{"formula": "MnPd(101) [P4/mmm] deposited on BeO(11-20) [P6_3mc]", "xc": "ML-r²SCAN+rVV10 with HSE06 band edges", "remark": "this method failed a lab check", "electron barrier [eV]": 5.05}
{"formula": "ZrC(100)/1L-Bi2Te3", "xc": "ML-r²SCAN+rVV10", "unrelaxed work of separation [J/m²]": 0.51}
{"formula": "Ge6 V2 W1", "sg": "C222, #21", "xc": "ML-r²SCAN", "bulk modulus [GPa]": 157}
{"formula": "Ac1 In1 Te1(110) slab", "sg": "P4/nmm, #129", "xc": "ML-r²SCAN", "surface energy [J/m2]": 0.43}
{"formula": "Ca3Al2Ge4", "sg": "C2/m", "xc": "ML-r²SCAN", "bulk modulus [GPa]": 55}
{"formula": "Ba3 Ga1 Mo2 Se9", "sg": "P-3m1, #164", "xc": "ML-HSE", "estimated band gap [eV]": 0.00}
{"formula": "Al4 Co1 Cu1 Rh2", "sg": "R-3m, #166", "xc": "ML-r²SCAN", "bulk modulus [GPa]": 176}
{"formula": "MnCo6Si5", "sg": "Cmmm", "xc": "ML-r²SCAN, quasi-harmonic to first order", "mean linear thermal expansion at 300 K by r2SCAN [10⁻⁶/K]": 9.6}